Estimates for ideal, clean interfaces

crystal, functional, remark, work of separation [J/m²]
Na2HgO2(001) (I4/mmm)/ZnF2(101) (P42/mnm) junction, ML-estimated r²SCAN+rVV10, -, 0.4
Ba3Nb2O8(0001) (R-3m)/B6As(01-12) (R-3m) junction, ML-estimated r²SCAN+rVV10, -, 0.38
Ho(0001) (P63/mmc)/BaZrO3(100) (Pm-3m) junction, ML-estimated r²SCAN+rVV10, this method failed a lab check: work of separation, 2.03
HoMg(100) (Pm-3m)/TiAl3(001) (I4/mmm) junction, ML-estimated r²SCAN+rVV10, -, 2.84
Pt(001) in contact with Nb2C(01−12), ML-estimated r²SCAN+rVV10, "this method has passed no lab check, and failed one on pairs that react", 4.96
C2/m TaAs2(10-1) on I4/mcm Hf2Ge(101), ML-estimated r²SCAN+rVV10, -, 2.39
TiRu(100) (Pm-3m)/TiW(110) (Fd-3m) [bcc (110)] junction, ML-estimated r²SCAN+rVV10, -, 5.13
YCu5(10-10) (P6/mmm)/RbN3(101) (I4/mcm) junction, ML-estimated r²SCAN+rVV10, this method failed a lab check: work of separation, 0.76
NdB6(111) (Pm-3m)/Tm2O2S(0001) (P-3m1) junction, ML-estimated r²SCAN+rVV10, this method failed a lab check: work of separation, 1.48
Cu2SnTe3(010) (Imm2)/BaAg2(112) (Imma) junction, ML-estimated r²SCAN+rVV10, -, 1.44
RuAl(110) on Hf-ended SrHfO3(010) (orthorhombic perovskite structure), ML-estimated r²SCAN+rVV10, this method failed a lab check: a work of adhesion's change between two substrates, 1.56
Pm-3m Cu3Au(111) on P63/mmc Tm(0001), ML-estimated r²SCAN+rVV10, -, 3.33
Sb2S3(100) (Pnma)/BeSe(100) (F-43m) junction, ML-estimated r²SCAN+rVV10, -, 0.42
Pnma GdGaO3(001) on Fd-3m La2Hf2O7(110), ML-estimated r²SCAN+rVV10, -, 1.25
Li(111) (Im-3m)/Nb(110) (Im-3m) junction, ML-estimated r²SCAN+rVV10, -, 1.81
Ga(010) in contact with Si-terminated W5Si3(110), ML-estimated r²SCAN+rVV10, "this method has passed no lab check, and failed one on pairs that react", 2.02
LaP(100) (Fm-3m)/Cu2CdSnTe4(101) (I-42m) junction, ML-estimated r²SCAN+rVV10, -, 0.82
Mg(10-11) (P63/mmc)/Zr2N2S(0001) (P63/mmc) junction, ML-estimated r²SCAN+rVV10, this method failed a lab check: work of separation, 1.34
CaSO4(100) (Cmcm)/PtS(100) (P42/mmc) junction, ML-estimated r²SCAN+rVV10, -, 0.38
LaMg(100) (Pm-3m)/TiSi2(111) (Fddd) junction, ML-estimated r²SCAN+rVV10, -, 2.77
Mo(111) (Im-3m)/VTc(111) (Pm-3m) junction, ML-estimated r²SCAN+rVV10, -, 7.43
C(0001) (P63/mmc)/SrMg2Sb2(10-11) (P-3m1) junction, ML-estimated r²SCAN+rVV10, this method failed a lab check: work of separation, 0.25
ZrIr3(110) (Pm-3m)/InGaO3(11-20) (P63/mmc) junction, ML-estimated r²SCAN+rVV10, this method failed a lab check: work of separation, 2.58
P63/mmc RhTe(10-10) on P42/mnm TaO2(101), ML-estimated r²SCAN+rVV10, -, 0.72
Pm-3m CoGa(110) on P-43m Cu3TaTe4(110), ML-estimated r²SCAN+rVV10, this method failed a lab check: work of separation, 1.05
R-3m Ti8C5(0001) on P63/mmc Tm(0001), ML-estimated r²SCAN+rVV10, -, 3.69
BaMg2As2(0001) (P-3m1)/LaOF(100) (P4/nmm) junction, ML-estimated r²SCAN+rVV10, -, 1.31
Dy(10-10) (P63/mmc)/RuAl(110) (Pm-3m) junction, ML-estimated r²SCAN+rVV10, -, 3.39
MoS2(0001) (P63/mmc)/Ge2Sb2Te5(0001) (P-3m1) junction, ML-estimated r²SCAN+rVV10, -, 0.28
KZnF3(110) (Pm-3m)/K2HgO2(001) (I4/mmm) junction, ML-estimated r²SCAN+rVV10, -, 0.32
HfMo2(111) (Fd-3m)/Si(100) (Fd-3m) junction, ML-estimated r²SCAN+rVV10, this method failed a lab check: work of separation, 4.42
C2/c Pd5B2(100) on P42/mnm TaO2(101), ML-estimated r²SCAN+rVV10, -, 2.66